Surrogate-model predictions

surrogate r²SCAN+rVV10 gives the CuAu(101)–V-terminated VB2(0001) interface (remark: this method has passed no lab check, and failed one on pairs that react) a work of separation of 4.05 J/m^2.
surrogate r²SCAN+rVV10 predicts that a film of TiGe2(111) [Fddd] on Al(100) [Fm-3m] has a work of separation of 1.67 J/m^2.
surrogate r²SCAN+rVV10 gives a film of WP2(111) [Cmc2_1] on GeSe(100) [Pnma] (remark: this method failed a lab check: work of separation) a work of separation of 0.96 J/m^2.
surrogate r²SCAN+rVV10 gives a film of Ni3Ge(111) [Pm-3m] on Na3P(0001) [P6_3/mmc] (remark: this method failed a lab check: work of separation) a work of separation of 0.92 J/m^2.
surrogate r²SCAN+rVV10 gives Pm-3m HoTl(110) on P4/nmm SmSF(001) (remark: this method failed a lab check: work of separation) a work of separation of 1.52 J/m^2.
surrogate r²SCAN+rVV10 gives the Zr(0001)–Pd2Si(0001) interface (remark: this method has passed no lab check, and failed one on pairs that react) a work of separation of 3.8 J/m^2.
surrogate r²SCAN+rVV10 predicts that a film of Zr5Al3C(10-10) [P6_3/mcm] on CuInSe2(110) [I-42d] (remark: this method failed a lab check: work of separation) has a work of separation of 2.06 J/m^2.
surrogate r²SCAN+rVV10 gives a film of SrMg2Bi2(0001) [P-3m1] on CaAgP(10-10) [P-62m] a work of separation of 1.32 J/m^2.
surrogate r²SCAN+rVV10 gives P21/m Ir4Si5(100) on P4/mmm MnPt(110) a work of separation of 3.31 J/m^2.
surrogate r²SCAN+rVV10 predicts that P4/mbm Mo3B2(100) on Im-3m Fe(110) has a work of separation of 4.86 J/m^2.
surrogate r²SCAN+rVV10 predicts that a film of Co2FeAl(100) [Fm-3m] on TmAu(100) [Pm-3m] has a work of separation of 3.56 J/m^2.
surrogate r²SCAN+rVV10 gives a film of ScAl3(100) [Pm-3m] on V3Sb(110) [Pm-3n] a work of separation of 4.37 J/m^2.
surrogate r²SCAN+rVV10 gives a film of HoMg(100) [Pm-3m] on Cu3Au(100) [Pm-3m] a work of separation of 3.19 J/m^2.
surrogate r²SCAN+rVV10 predicts that a film of PtSe2(0001) [P-3m1] on TiSb2(110) [I4/mcm] has a work of separation of 0.7 J/m^2.
surrogate r²SCAN+rVV10 gives Fm-3m Rh(111) on P-3m1 Co2AlSi2(0001) a work of separation of 4.58 J/m^2.
surrogate r²SCAN+rVV10 predicts that Fm-3m Pt(111) on F-43m InP(111)B (remark: this method failed a lab check: work of separation) has a work of separation of 2.93 J/m^2.
surrogate r²SCAN+rVV10 predicts that P63/mmc Tm(0001) on Immm LiC(101) (remark: this method failed a lab check: work of separation) has a work of separation of 1.51 J/m^2.
surrogate r²SCAN+rVV10 gives a film of SrPd2(100) [Fd-3m] on KLuS2(0001) [R-3m] (remark: this method failed a lab check: work of separation) a work of separation of 0.98 J/m^2.
surrogate r²SCAN+rVV10 predicts that a film of Nb2Se3(10-1) [P2_1/m] on ZrO2(100) [Pca2_1] (remark: this method failed a lab check: work of separation) has a work of separation of 0.39 J/m^2.
surrogate r²SCAN+rVV10 gives Ag(001) on LiF(110) (rock salt structure) (remark: this method failed a lab check: a work of adhesion's change between two substrates) a work of separation of 0.47 J/m^2.
surrogate r²SCAN+rVV10 gives a film of ZnF2(100) [P4_2/mnm] on P(010) [Cmce] a work of separation of 0.32 J/m^2.
surrogate r²SCAN+rVV10 gives a film of CoGa3(100) [P4_2/mnm] on KCl(110) [Fm-3m] (remark: this method failed a lab check: work of separation) a work of separation of 0.51 J/m^2.
surrogate r²SCAN+rVV10 gives Fm-3m HoTe(100) on I4/mcm TiSb2(101) a work of separation of 1.2 J/m^2.
surrogate r²SCAN+rVV10 gives a film of Tm(0001) [P6_3/mmc] on Sr2Si(100) [Pnma] (remark: this method failed a lab check: work of separation) a work of separation of 1.3 J/m^2.